Estimates, from a fitted model

# ML-estimated Young's modulus [GPa]; ML-estimated compression modulus [GPa]; ML-estimated thermal conductivity λ [W/(m K)]
Pr2Ag9Mn3As7 80 77 0.91
Hf0.04Zr0.96C0.33N0.58 399 240 39.4
CaCu3Sn4O12 (Im-3, cubic) 231 200 4.40
yttrium difluoride 98 80 10.0
CaSn2 56 39 11.4
Ti3Ge 165 120 12.5
Sc1.5Yb0.5Ge2O7 173 150 4.44
HgSb0.9As0.1 44.7 43 2.01